These calculated values have been blurred a little, so none is exact.

The segregation energy at the deepest site that approximate r2SCAN assigns to molybdenum in hexagonal close-packed cobalt at 450 K is -0.06 eV.
Density functional theory with approximate r2SCAN puts the segregation energy at the deepest site for Na dissolved in Ta at 500 K at about -1.0 eV.
What does approximate r2SCAN give for the segregation energy at the deepest site of Ni dissolved in Au at 550 K? about -0.18 eV.
For the segregation energy at the deepest site of Au dissolved in Mo at 750 K, approximate r2SCAN yields -1.83 eV.
Evaluating the segregation energy at the deepest site for Si dissolved in Ir at 550 K with approximate r2SCAN gives -1.58 eV.
The approximate r2SCAN result for the segregation energy at the deepest site of Rh in Ta at 400 K is about -0.1 eV.
Note on Ge dissolved in Ag at 700 K: segregation energy at the deepest site with approximate r2SCAN is about -0.35 eV.
